This document contains no calculations or measurements, only machine-learned estimates of what each named method would give. Some random noise has been added.

Entry for one iron atom in an interstitial position at the Si(110) face beneath a layer of Nb (remark: an idealized interface): ML-r2SCAN meta-GGA segregation energy (minimum dopant energy over interface sites minus its energy within the semiconductor) = about -2.5 eV.
Question: For substitutional phosphorus on the Si site sitting between the TaSn2 film and the SiGe(001) surface (remark: an idealized interface), what is the interfacial segregation energy (energy at the preferred interface site, taking the semiconductor interior as zero) in ML-r2SCAN meta-GGA? Answer: -1.2 eV.
Here the interface segregation energy (lowest-energy interface site minus semiconductor bulk site) for the zirconium interstitial at the Na (bcc)/SiGe(110) interface (remark: an idealized interface) is given by ML-r2SCAN meta-GGA as -1.3 eV.
For a single niobium interstitial at the buried interface of NiAs2 (relaxed from COD 9012572)-covered Ge(001) (remark: an idealized interface), the solute segregation energy (energy with the dopant at its preferred interface site less that with it in the semiconductor) at the ML-r2SCAN meta-GGA level of theory is -2.5 eV.
For the nickel interstitial at the interface of Mg on Ge(001) (remark: an idealized interface), we find the ML-r2SCAN meta-GGA minimum segregation energy (interface minus semiconductor interior, at the most favourable site) to be -1.7 eV.
The value we adopt for the ML-r2SCAN meta-GGA dopant segregation energy of the a-La0.9Ga0.1O1.5/SiGe(001) heterointerface hosting sulfur on a host lattice site (remark: an idealized interface; a learned potential made the glass) is -1.69 eV.
ML-r2SCAN meta-GGA segregation energy (dopant energy at the best interface site minus that inside the semiconductor) for a single nitrogen interstitial where Cu meets Ge(110) (remark: an idealized interface): -1.69 eV.
System: the Co_i defect sitting between the V film and the Si(110) surface (remark: an idealized interface); functional: ML-r2SCAN meta-GGA; energy of segregation (dopant at the optimal interface site minus dopant in the semiconductor): -1.60 eV.
The predicted interfacial dopant segregation energy for an extra platinum atom between lattice sites at the Si(111) face beneath a layer of PtSn (remark: an idealized interface), using ML-r2SCAN meta-GGA, is -1.18 eV.
For the segregation energy (final minus initial energy as the dopant leaves the semiconductor interior for the best interface site) of an interstitial nitrogen atom at the interface of Ge(001) with an overlayer of a-SiO2 (remark: an idealized interface; a learned potential made the glass), ML-r2SCAN meta-GGA yields -0.89 eV.
